Estimates for ideal, clean interfaces

Crystal & Functional & Remark & Work of separation [J m⁻²] \\
\hline
P21/m MoTe2(001) on F-43m CdTe(111)A & surrogate r²SCAN+rVV10 & this method failed a lab check: work of separation & 0.27 \\
I4/mcm Hf2Ge(112) on P63/mmc Nd(0001) & surrogate r²SCAN+rVV10 & - & 2.63 \\
Fm-3m Cs2ZrCl6(110) with a Pm-3m CsBr(110) overlayer & surrogate r²SCAN+rVV10 & - & 0.16 \\
I4/mmm Y2BiO2(101) with a R-3m Y2C(10-14) overlayer & surrogate r²SCAN+rVV10 & - & 1.87 \\
P6_3/mmc Pm(0001) with a Pm-3m TbZn(111) overlayer & surrogate r²SCAN+rVV10 & - & 2.28 \\
Pm-3m TiTc(110) with a Pm-3m NbO(100) overlayer & surrogate r²SCAN+rVV10 & - & 4.22 \\
R-3m TlSbTe2(0001) with a Fm-3m K2Pt(111) overlayer & surrogate r²SCAN+rVV10 & - & 0.57 \\
Cmcm NiB(110) with an I4/mmm Gd2BiO2(101) overlayer & surrogate r²SCAN+rVV10 & - & 1.71 \\
Fm-3m Ca(111) on P-3m1 PdTe2(0001) & surrogate r²SCAN+rVV10 & - & 2.33 \\
R-3m BaTiF6(11-20) with an I4_1/amd Mo2N(101) overlayer & surrogate r²SCAN+rVV10 & this method failed a lab check: work of separation & 0.98 \\
Pm-3m NdCd(110) with an I4/mmm TiAl3(112) overlayer & surrogate r²SCAN+rVV10 & - & 2.22 \\
P3_121 BeF2(10-11) with a R-3 SbI3(0001) overlayer & surrogate r²SCAN+rVV10 & - & 0.19 \\
Pbam Ti9Se2(010) on P4/nmm InBi(001) & surrogate r²SCAN+rVV10 & - & 1.33 \\
I-42d CuGaSe2(110) with a Fm-3m PbTe(110) overlayer & surrogate r²SCAN+rVV10 & - & 0.48 \\
P4/mmm NbIr(101) with a P4/mmm TiAl(110) overlayer & surrogate r²SCAN+rVV10 & - & 3.92 \\
P63/mmc Ti(0001) on P6322 BaAl2O4(0001) & surrogate r²SCAN+rVV10 & this method failed a lab check: work of separation & 2.57 \\
Pa-3 RuTe2(100) with a R-3m PtCoO2(01-12) overlayer & surrogate r²SCAN+rVV10 & this method failed a lab check: work of separation & 1.37 \\
Pm-3m YZn(100) with a Pmmn Ag3Sn(100) overlayer & surrogate r²SCAN+rVV10 & - & 2.32 \\
R-3m As(0001) on P63/mmc Ta2AlC(0001) & surrogate r²SCAN+rVV10 & - & 2.38 \\
Pna2_1 BiInO3(100) with a P4/nmm BiOCl(001) overlayer & surrogate r²SCAN+rVV10 & - & 0.34 \\
P-6m2 MoP(10-10) with a Cmcm SrSn(001) overlayer & surrogate r²SCAN+rVV10 & - & 1.56 \\
Imm2 Cu2GeTe3(010) with a Pm-3m NbO(100) overlayer & surrogate r²SCAN+rVV10 & - & 2.04 \\
P6_3/mmc Cr2AlC(0001) with a P2_13 PtAl(100) overlayer & surrogate r²SCAN+rVV10 & - & 4.06 \\
Pna21 ZnCl2(010) on I41/amd LuPO4(110) & surrogate r²SCAN+rVV10 & - & 0.58 \\
P2_1/m HfS3(001) with a P-3m1 SrZn2P2(0001) overlayer & surrogate r²SCAN+rVV10 & - & 0.43 \\
P-3m1 CaZn2As2(0001) with a Pnma PtSi(101) overlayer & surrogate r²SCAN+rVV10 & this method failed a lab check: work of separation & 1.43 \\
Fm-3m LiF(100) with a P-3m1 ZrTe2(0001) overlayer & surrogate r²SCAN+rVV10 & this method failed a lab check: work of separation & 0.2 \\
I41md TaP(001) on P21/c ZrO2(11-1) & surrogate r²SCAN+rVV10 & this method failed a lab check: work of separation & 2.58 \\
Fm-3m TaN(100) with an Imma BaAg2(011) overlayer & surrogate r²SCAN+rVV10 & - & 1.01 \\
Imma NiFe2O4(100) [spinel (110)] with a F-43m InP(110) overlayer & surrogate r²SCAN+rVV10 & - & 1.42 \\
R-3m CuCrO2(11-20) with a Pm-3m Po(100) overlayer & surrogate r²SCAN+rVV10 & this method failed a lab check: work of separation & 0.88 \\
Pm-3m HoRh(110) with an Im-3m Fe(100) overlayer & surrogate r²SCAN+rVV10 & - & 3.29 \\